{"formula": "Sc5GeO5", "sg": "C2/m", "case": "(101) surface", "xc": "ML-r2SCAN", "work function φ [eV]": 2.84}
{"formula": "Ca4Al2Si2O11", "sg": "C2, #5", "case": "Ge replacing Al (Ge_Al)", "xc": "ML-HSE06", "remark": "further charges may be stable", "(0/+) charge transition level above the VBM [eV]": 4.83}